Machine-learning estimates, not calculations

ML-predicted HSE06 run on HfO2 in Pca21, F on O's site next to Ni on Hf's site (remark: shallow levels aren't counted) finished: transition level above valence band (0/-1) = 1.38 eV